Approximate values from a learned model for materials that may not exist.

Compound & Functional & Remark & Electron barrier height [eV] \\
\hline
orthorhombic NiSb2(110)/cubic In2O3(110) & ML-r²SCAN+rVV10 with HSE06 band edges & this method failed a lab check & -0.19 \\
cubic ErMg(100)/cubic GaN(111)A & ML-r²SCAN+rVV10 with HSE06 band edges & this method failed a lab check; 4f levels left out & 0.99 \\
I41md NbAs(001) on P-3m1 BaMg2Sb2(0001) & ML-r²SCAN+rVV10 with HSE06 band edges & this method failed a lab check & 0.21 \\
TiSi2(111) (Fddd)/triclinic In4Sn3O12(001) & ML-r²SCAN+rVV10 with HSE06 band edges & this method failed a lab check & -0.47 \\
P-6m2 TaN(11-20) on I41/amd ThCl4(001) & ML-r²SCAN+rVV10 with HSE06 band edges & this method failed a lab check & 0.81 \\
hexagonal Ta2AlC(0001)/cubic SrCl2(111) & ML-r²SCAN+rVV10 with HSE06 band edges & this method failed a lab check & 1.97 \\
cubic Co(100)/orthorhombic MgSiN2(010) & ML-r²SCAN+rVV10 with HSE06 band edges & this method failed a lab check & 2.93 \\
W(111) (Pm-3n)/Sr4As2Se(001) (I4/mmm), lattice match 3 & ML-r²SCAN+rVV10 with HSE06 band edges & this method failed a lab check & 0.14 \\
hexagonal Ti2AlN(0001)/trigonal MgCl2(0001) & ML-r²SCAN+rVV10 with HSE06 band edges & this method failed a lab check & 2.03 \\
tetragonal MnPt(110)/cubic SrS(100), lattice match 2 & ML-r²SCAN+rVV10 with HSE06 band edges & this method failed a lab check & 1.05 \\
cubic Co(100)/rhombohedral NaTmS2(10-14) & ML-r²SCAN+rVV10 with HSE06 band edges & this method failed a lab check; 4f levels left out & 0.73 \\
TiSi2(001) (Cmcm)/hexagonal ZnO(11-20) & ML-r²SCAN+rVV10 with HSE06 band edges & this method failed a lab check & -0.12 \\
tetragonal In(110)/tetragonal SrAu2O4(101) & ML-r²SCAN+rVV10 with HSE06 band edges & this method failed a lab check & 0.96 \\
Fm-3m AcH2(110) on Pmn21 Ag3PSe4(010) & ML-r²SCAN+rVV10 with HSE06 band edges & this method failed a lab check & 0.32 \\
tetragonal MoSi2(101)/trigonal CaO2H2(0001) & ML-r²SCAN+rVV10 with HSE06 band edges & this method failed a lab check & 4.28 \\
monoclinic Hf2Te(100)/cubic SrO(100) & ML-r²SCAN+rVV10 with HSE06 band edges & this method failed a lab check & 0.63 \\